formula	space group	method	double refraction for 589 nm light
Ca2PaScAs4	P2/m	ML-r²SCAN shifted to the HSE06 gap + spin-orbit coupling	0.48
Hg₄Sn₃Li₈GeTe₁₂S₄	Cm, monoclinic	ML-r²SCAN+rVV10 shifted to the HSE06 gap	0.28
Ta₇BiO₁₉	P6̄c2, hexagonal	ML-r²SCAN shifted to the HSE06 gap	0.062
PbSrRb₂Br₆	P2₁/c, monoclinic	ML-r²SCAN shifted to the HSE06 gap + spin-orbit coupling	0.0148
Sc₂ZnAg₂S₅	Cm, monoclinic	ML-r²SCAN shifted to the HSE06 gap	0.139
AlInTeO₆	P3̄1c, trigonal	ML-r²SCAN shifted to the HSE06 gap	0.038
NbK₃Po₃Se	R3m, rhombohedral	ML-r²SCAN shifted to the HSE06 gap + spin-orbit coupling	0.44
MnNa₂RbCl₆	P1, triclinic	ML-r²SCAN+U+rVV10 shifted to the HSE06 gap	0.33
MoK₄SBr₁₂O₃₆	P1̄, triclinic	ML-r²SCAN shifted to the HSE06 gap	0.131
Tc₂SrO₈	P3̄m1, trigonal	ML-r²SCAN+rVV10 shifted to the HSE06 gap	0.0182
SrCaCdSb2	Cmc21	ML-r²SCAN+rVV10 shifted to the HSE06 gap	0.208
C₁₀H₁₀Te₃	P1̄, triclinic	ML-r²SCAN+rVV10 shifted to the HSE06 gap	1.25
Li₂KSbCl₆	R3̄, rhombohedral	ML-r²SCAN+rVV10 shifted to the HSE06 gap	0.044
FeAtBr	Cccm, orthorhombic	ML-r²SCAN shifted to the HSE06 gap + spin-orbit coupling	0.34
NpPSeS₃	C2/m, monoclinic	ML-r²SCAN+rVV10 shifted to the HSE06 gap	0.31
PaScYBa₅As₇	P4mm, tetragonal	ML-r²SCAN shifted to the HSE06 gap + spin-orbit coupling	0.32
Mo₃Sm₄Sr₄O₁₆	P2₁, monoclinic	ML-r²SCAN+U shifted to the HSE06 gap	0.28
MgZnCs₂Sb₂	P4̄m2, tetragonal	ML-r²SCAN+rVV10 shifted to the HSE06 gap	0.35
BaCaOTe	P4/nmm	ML-r²SCAN+rVV10 shifted to the HSE06 gap	0.072
BaSrSi4B4O16	Pmna	ML-r²SCAN shifted to the HSE06 gap	0.0098
Bi₂SeTeI₂	Pm, monoclinic	ML-r²SCAN+rVV10 shifted to the HSE06 gap	0.47
Ac₈H₁₂N₂SnO₄Te₂	P2₁, monoclinic	ML-r²SCAN+rVV10 shifted to the HSE06 gap	0.078
W₂Cr₃ScF₂₀	P321, trigonal	ML-r²SCAN+U shifted to the HSE06 gap	0.027
ScLa₂Ca₉As₉	C2, monoclinic	ML-r²SCAN+rVV10 shifted to the HSE06 gap	0.27
HfNaTlF₆	P3̄1c, trigonal	ML-r²SCAN shifted to the HSE06 gap	0.0056
KC3O4N3	C2/c	ML-r²SCAN+rVV10 shifted to the HSE06 gap	1.68
C₁₀H₉ClF₃	P1̄, triclinic	ML-r²SCAN+rVV10 shifted to the HSE06 gap	0.40
PdCaIO₆	C2, monoclinic	ML-r²SCAN shifted to the HSE06 gap	0.40
Hf₂La₂O₅Se₂	I4/mmm, tetragonal	ML-r²SCAN shifted to the HSE06 gap	0.031
SnCu₂F₈	C2/m, monoclinic	ML-r²SCAN shifted to the HSE06 gap	0.080
C₇H₉ClN₄O₄S	P2₁/m, monoclinic	ML-r²SCAN+rVV10 shifted to the HSE06 gap	0.39
MgLaSiO₄F	C2/c, monoclinic	ML-r²SCAN+rVV10 shifted to the HSE06 gap	0.034